{"formula": "Ag3InHfO5", "sg": "P-31m", "case": "(2-1-12) surface", "xc": "ML-r²SCAN+U", "IP [eV]": 5.63}
{"formula": "YSe in contact with Si(100), with F segregation", "xc": "ML-r²SCAN with HSE06 band edges", "remark": "this method failed a lab check", "n-type Schottky barrier [eV]": 0.53}
{"formula": "Sc3InCu8", "sg": "P3m1", "xc": "ML-r2SCAN", "estimated bandgap [eV]": 0.00}
{"formula": "amorphous Zr73Mo27 oxide", "xc": "ML-r2SCAN", "remark": "a learned potential made the glass", "static k value": 20.7}
{"formula": "a-In0.56Y0.44O1.5", "xc": "ML-r²SCAN+rVV10", "remark": "a learned potential made the glass", "tensile modulus [GPa]": 108}
{"formula": "MgZrMo3O12", "sg": "P2_12_12_1", "xc": "ML-r2SCAN", "clamped-ion dielectric permittivity ε(∞)": 3.21}
{"formula": "a-Mg0.95Bi0.05O1.025", "xc": "ML-r2SCAN", "remark": "a learned potential made the glass", "static k value": 10.9}
{"formula": "TaFe2Te3 (2L)", "xc": "ML-r²SCAN+rVV10", "remark": "this method failed a lab check", "separation work [J/m2]": 0.340}
{"formula": "NaDyF4", "sg": "Pnma", "case": "point defect V_F", "xc": "ML-r²SCAN with HSE06 band edges", "remark": "further charges may be stable; 4f levels left out", "charge-state transition level (+1/0) referenced to the VBM [eV]": 7.64}
{"formula": "SrHfO3/KNbO3 on PbHf0.75Ti0.25O3(001)", "xc": "an ML model of a dielectric-dependent hybrid + SOC", "remark": "this method failed a lab check", "valence-band offset (SrHfO3 minus KNbO3) [eV]": -0.61}
{"formula": "a-Ti0.86La0.09Zn0.05O1.905", "xc": "ML-r²SCAN with HSE06's shift", "remark": "a learned potential made the glass; this method failed a lab check", "estimated E_Tauc [eV]": 4.07}
{"formula": "tetragonal Mo5Si3(110) on a trigonal SiO2(10-11) substrate, coincidence cell 2", "xc": "ML-r²SCAN+rVV10", "remark": "this method failed a lab check", "interface separation energy [J/m2]": 2.56}